Output of a DFT surrogate for possibly hypothetical materials

Within ML-GGA-PBEsol, La3Be4Pt4W2O2 (Fm-3m, cubic) is found to have an estimated VBM–CBM gap of 0.00 eV.

wurtzite-derived Zn3WN4 was studied in ML-r²SCAN, where its hole effective mass m_p* equals 1.49 m_0.

amorphous La-Si-O (cation ratio La:Si = 66:34) was studied in ML-r2SCAN+rVV10 (remark: a learned potential made the glass), where its ρ equals 5.28 g/cc.

Within ML-HSE, MgGa2SiAs4 (I212121, orthorhombic) is found to have an estimated VBM–CBM gap of 1.63 eV.

La2Ni3 on Si(001), with segregated La was studied in ML-r²SCAN, where its energy per unit interface area equals -1.15 J/m².

Within ML-DD-RSH-CAM, a Te vacancy (V_Te) in Mg2CdCaTe4 (I-42m, tetragonal) (remark: further charges may be stable) is found to have a (0/-1) CTL above the VBM of 3.14 eV.

Within ML-r2SCAN+U, CdV2O6 (cadmium metavanadate) (Amm2, orthorhombic) is found to have an electron effective mass m* of 2.37 m_0.

Within ML-r2SCAN on a learned potential's paths, S vacancy hopping in Mg(HSO4)2 (magnesium hydrogen sulfate) (P21/c, monoclinic) (ion charge: 2, path: the easiest) is found to have a migration energy ΔE_m of 1.66 eV.

Si0.15625Ge0.84375/Al0.4375Ga0.5625As on Si(001) was studied in ML-HSE06 + spin-orbit coupling (remark: this method failed a lab check), where its barrier height for electrons going from Si0.15625Ge0.84375 to Al0.4375Ga0.5625As equals 0.11 eV.

Within ML-r²SCAN, B substituting for Si (B_Si) in SiO2 (silica) (P3221, trigonal) (remark: further charges may be stable) is found to have a (0/-1) CTL above the VBM of 2.61 eV.

Within ML-r²SCAN, Cd2Ga2S5 (C2) is found to have an estimated VBM–CBM gap of 2.29 eV.

Rb2Sn2Ge2O7 (P-3m1, trigonal) was studied in ML-r²SCAN, where its ε_elec from r2SCAN equals 3.50.

BaSnO3/KNbO3 on KTaO3(001) was studied in an ML model of a dielectric-dependent hybrid + spin-orbit coupling (remark: this method failed a lab check), where its barrier height for holes going from BaSnO3 to KNbO3 equals -0.52 eV.

the TaC/Ga2AsP(001) interface was studied in ML-r²SCAN, where its energy per unit interface area equals 1.13 J/m².

YZr8Ga4B4Au2(101) surface (I41/acd, tetragonal) was studied in ML-r²SCAN, where its vacuum work function equals 3.80 eV.

Within ML-r²SCAN, Ca3MnH7 (P63/mmc, hexagonal) is found to have a hole effective mass m_p* of 10.1 m_0.